{"formula": "InGaP2 (001) contacted by Zr3In", "xc": "ML-r2SCAN with HSE06 band edges", "remark": "this method failed a lab check", "E_c − E_F at the interface [eV]": 0.66}
{"formula": "InK3Sb2", "sg": "Ibam", "xc": "ML-r2SCAN+rVV10", "electron effective mass m* [m_0]": 0.41}
{"formula": "Ba0.5Pb0.5Hf0.5Ti0.5O3–BaxPb1−xHfO3 (x = 0.5) heterointerface, (001) orientation, at the in-plane lattice constant of Ba0.5Pb0.5Hf0.5Ti0.5O3", "xc": "an ML model of a dielectric-dependent hybrid+SOC", "remark": "this method failed a lab check", "CBO (Ba0.5Pb0.5HfO3 − Ba0.5Pb0.5Hf0.5Ti0.5O3) [eV]": 0.60}
{"formula": "BaGeTeO6", "sg": "P312", "case": "at 300 K", "xc": "ML-r2SCAN", "phonon thermal conductivity of the isotopically pure crystal [W/(m K)]": 8.2}
{"formula": "ZrZnP2", "sg": "I-42d", "xc": "ML-HSE06", "estimated bandgap [eV]": 1.00}
{"formula": "Au3K4I", "sg": "R-3m", "case": "(10-14) surface plane", "xc": "ML-r2SCAN", "ionization potential (IP) [eV]": 3.82}
{"formula": "Cmcm Hf3AlN(021) on F-43m GaAs(110)", "xc": "ML-r2SCAN+rVV10", "remark": "this method failed a lab check", "work of separation [J/m²]": 2.39}
{"formula": "Ta7GdO19", "sg": "P-6c2", "case": "temperature: 300 K", "xc": "ML-r2SCAN", "phonon thermal conductivity of the isotopically pure crystal [W/(m K)]": 2.22}
{"formula": "CuY2O4", "sg": "I4/mmm", "case": "oxygen vacancy hopping, ion charge: -2, path: the easiest", "xc": "ML-r2SCAN on a learned potential's paths", "E_mig [eV]": 0.74}
{"formula": "bismuth (Bi)", "sg": "R-3m", "case": "dilute Au dopant", "xc": "ML-r2SCAN+rVV10", "heat of solution with respect to the pure elemental solute [eV]": 0.82}
{"formula": "ZnO (000-1) contacted by ScGe", "xc": "ML-r2SCAN with HSE06 band edges", "remark": "this method failed a lab check", "E_c − E_F at the interface [eV]": 0.01}
{"formula": "Nd2SbAs", "sg": "P-4m2", "case": "Nd migration by the vacancy mechanism, charge: 3, path: the easiest", "xc": "ML-r2SCAN+rVV10 on a learned potential's paths", "E_mig [eV]": 2.20}
{"formula": "Pd2ScLa2", "sg": "P4/mbm", "xc": "ML-r2SCAN", "compression modulus [GPa]": 68}
{"formula": "Li3Cu7P4", "sg": "C2/m", "xc": "ML-r2SCAN", "modulus of rigidity [GPa]": 43.3}
{"formula": "Au in Ti at 900 K", "xc": "ML-r2SCAN", "Gibbs free energy of grain boundary segregation [eV]": -0.33}
{"formula": "CdZnLi4P2Se", "sg": "C2/c", "xc": "ML-r2SCAN+D4", "compression modulus [GPa]": 49.9}
{"formula": "Zr16Zn2Pd3Rh3", "sg": "C2", "xc": "ML-r2SCAN", "estimated bandgap [eV]": 0.00}
{"formula": "BiNi2AlO6", "sg": "Pbcm", "xc": "ML-r2SCAN+U", "E_form [eV/atom]": -1.65}
{"formula": "Ga2GeS", "sg": "I-42d", "xc": "ML-HSE06", "clamped-ion dielectric permittivity ε(∞)": 10.4}
{"formula": "BiRb2F5", "sg": "Pnma", "case": "(101) surface plane", "xc": "ML-r2SCAN", "ionization potential (IP) [eV]": 6.13}
{"formula": "two-layer GaTe (bulk space group 194)", "xc": "ML-r2SCAN+rVV10", "remark": "this method failed a lab check", "work of separation [J/m²]": 0.232}
{"formula": "IrSc electrode on HfO2", "xc": "ML-r2SCAN", "remark": "a learned potential made the glass", "rigid work of separation [J/m²]": 3.66}
{"formula": "InY3O6", "sg": "R-3", "case": "zinc replacing indium", "xc": "ML-r2SCAN with HSE06 band edges", "remark": "further charges may be stable", "trap level E_t − E_v (0/−1) [eV]": 1.30}
{"formula": "β-Ga2O3 (100) contacted by TiS", "xc": "ML-r2SCAN", "interface energy E_int [J/m²]": -2.01}